Estimates from a network trained on simulations

Formula	Symmetry	Theory	Remark	Estimated band gap [eV]
Mg3N3Sc	No. 148	ML-r2SCAN+rVV10	-	2.44
AgC2O6Y	No. 15	ML-r²SCAN	-	3.64
Ba4SSeTe2	No. 10	ML-r2SCAN+rVV10	-	1.90
LuMg3Te4	No. 47	ML-r²SCAN	-	0.00
AuCd2Cu10NiSm2	No. 87	ML-r²SCAN	4f levels left out	0.00
AsBa2SiZr2	No. 65	ML-r²SCAN	-	0.00
Pt11Ga6	P-4m2	ML-r²SCAN	-	0.00
LaO2SbY	No. 107	ML-r²SCAN	-	0.00
Fr2Na4RhPb3F15	P21/m	ML-r²SCAN	-	3.01
RuS4Y6	No. 63	ML-r²SCAN	-	0.00
HfPt5In	Pm	ML-r²SCAN	-	0.00
Na2Ca7	Cmcm	ML-r2SCAN+rVV10	-	0.00